Estimates for ideal, clean interfaces

{"compound": "monoclinic HfTe3(001) on perovskite YScO3(001)", "method": "estimated r²SCAN+rVV10", "remark": "this method failed a lab check: work of separation", "work of separation (WoS) [J/m2]": 0.57}
{"compound": "tetragonal Pd4S(001) on tetragonal SnO(001)", "method": "estimated r²SCAN+rVV10", "remark": "this method failed a lab check: work of separation", "work of separation (WoS) [J/m2]": 2.14}
{"compound": "Ag(001) in contact with YB-terminated YB2(11−21)", "method": "estimated r²SCAN+rVV10", "remark": "this method has passed no lab check, and failed one on pairs that react", "interfacial cleavage energy [J/m2]": 1.94}
{"compound": "hexagonal LaCu2(0001) on tetragonal BaWO4(101)", "method": "estimated r²SCAN+rVV10", "remark": "this method failed a lab check: work of separation", "work of separation (WoS) [J/m2]": 0.74}
{"compound": "C2/c NdB3O6(10-1) on Amm2 KNbO3(100)", "method": "estimated r²SCAN+rVV10", "work of separation (WoS) [J/m2]": 0.62}
{"compound": "cubic LaSn3(111) on rhombohedral Ba2NF(01-12)", "method": "estimated r²SCAN+rVV10", "remark": "this method failed a lab check: work of separation", "work of separation (WoS) [J/m2]": 0.51}
{"compound": "Fm-3m Pd(110) on R-3m SrNiF6(11-20)", "method": "estimated r²SCAN+rVV10", "remark": "this method failed a lab check: work of separation", "work of separation (WoS) [J/m2]": 1.53}
{"compound": "Pnnm FeP2(010) on Fm-3m Mg2Sn(111)", "method": "estimated r²SCAN+rVV10", "work of separation (WoS) [J/m2]": 1.1}
{"compound": "cubic Laves phase YNi2(100) on cubic Rb2PtCl6(111)", "method": "estimated r²SCAN+rVV10", "remark": "this method failed a lab check: work of separation", "work of separation (WoS) [J/m2]": 2}
{"compound": "C49 ZrSi2(001) on C-type Gd2O3(110)", "method": "estimated r²SCAN+rVV10", "remark": "this method failed a lab check: work of separation", "work of separation (WoS) [J/m2]": 1.55}
{"compound": "fcc Cu(111) on cubic ScPt(111)", "method": "estimated r²SCAN+rVV10", "work of separation (WoS) [J/m2]": 2.95}
{"compound": "Pm-3m Pd3Sn(111) on Pm-3m SrHg(111)", "method": "estimated r²SCAN+rVV10", "work of separation (WoS) [J/m2]": 2.13}